{"formula": "melt-quenched amorphous Ti22Zr11.3O66.7", "xc": "ML-r2SCAN+rVV10", "remark": "a learned potential made the glass", "Young's modulus [GPa]": 130}
{"formula": "Hf11Si6C4", "sg": "P-3m1", "case": "C_i diffusion, path: the easiest", "xc": "ML-r2SCAN on a learned potential's paths", "diffusion barrier [eV]": 1.33}
{"formula": "molybdenum(110) on an yttrium fluoride (111) (β-YF3 type) substrate", "xc": "ML-r2SCAN+rVV10 with HSE06 band edges", "n-SBH [eV]": 3.65}
{"formula": "C18H18FNO(001)", "sg": "P-1", "case": "from the bulk band edges", "xc": "ML-HSE06", "E_vac − E_VBM [eV]": 5.72}
{"formula": "Sc2Rh4InGa3", "sg": "P-4m2", "xc": "ML-r²SCAN", "predicted band gap Eg [eV]": 0.00}
{"formula": "W4PbIrFe4(010)", "sg": "Cm", "xc": "ML-r²SCAN", "surface energy σ [J m⁻²]": 2.14}
{"formula": "BaPt2S3", "sg": "P41212", "case": "Cl on S's site", "xc": "ML-HSE06", "remark": "further charges may be stable", "charge-state transition level (-/0) referenced to the VBM [eV]": 1.80}
{"formula": "C19H13N5O2", "sg": "Cc", "xc": "ML-r2SCAN+rVV10", "mh* [m0]": 9.3}
{"formula": "RbNa₂AuO₂", "sg": "Pnnm", "case": "substitutional K impurity at the Rb site", "xc": "ML-DD-RSH-CAM", "remark": "further charges may be stable", "charge-state transition level (0/+) referenced to the VBM [eV]": 0.99}
{"formula": "V3Ir on a boron arsenide (110) substrate", "xc": "ML-r²SCAN", "interfacial energy γ [J m⁻²]": 1.54}
{"formula": "V2Ti4Sr5RbN12", "sg": "P4mm", "xc": "ML-r²SCAN", "predicted band gap Eg [eV]": 0.00}
{"formula": "ScKSe4", "sg": "P4/nbm", "xc": "ML-r2SCAN+rVV10", "predicted band gap Eg [eV]": 0.56}
{"formula": "Pd2K2Sb", "sg": "R-3m", "xc": "ML-r²SCAN", "formation energy per atom [eV atom⁻¹]": -0.38}
{"formula": "GaCuSrP2", "sg": "P21/c", "case": "Vac_Ga defect", "xc": "ML-HSE06", "remark": "further charges may be stable", "charge-state transition level (0/+) referenced to the VBM [eV]": 0.11}
{"formula": "NbAlO4", "sg": "P41212", "case": "at a temperature of 300 K", "xc": "ML-r²SCAN", "lattice thermal conductivity κl in the absence of isotopic disorder [W m⁻¹ K⁻¹]": 6.5}
{"formula": "Ru host with Hg solute at T = 500 K", "xc": "ML-r²SCAN", "free energy of solute segregation to grain boundaries [eV]": -0.91}
{"formula": "cubic ruthenium aluminide (100) on top of tetragonal copper gallium diselenide (110)", "xc": "ML-r2SCAN+rVV10", "remark": "this method failed a lab check", "separation work [J m⁻²]": 3.21}
{"formula": "Y3Tm4P3S6(0001)", "sg": "P31m", "case": "from the bulk band edges", "xc": "ML-HSE06", "remark": "4f levels left out", "E_vac − E_VBM [eV]": 6.24}
{"formula": "2L-Ni2SbSe2", "xc": "ML-r2SCAN+rVV10", "remark": "this method failed a lab check", "interfacial work of separation [J m⁻²]": 0.492}
{"formula": "RhAgAlZr2O8", "sg": "P63mc", "xc": "ML-r²SCAN", "modulus of elasticity in shear [GPa]": 62}
{"formula": "Ta5Si3", "sg": "I4/mcm", "case": "(001) surface", "xc": "ML-r²SCAN", "work function [eV]": 4.27}
{"formula": "amorphous Pb30S70", "xc": "an ML model of a learned potential", "ρ [g/cm³]": 4.20}
{"formula": "Nd2BaO4", "sg": "P21/m", "case": "Nd_Ba defect, at the allowed chemical potentials that minimize its formation energy", "xc": "ML-r2SCAN with HSE06 band edges", "remark": "further charges may be stable", "midgap formation energy [eV]": -0.93}
{"formula": "SnAlSe3", "sg": "P-31m", "xc": "ML-DD-r2SCANH with spin-orbit coupling", "predicted band gap Eg [eV]": 1.54}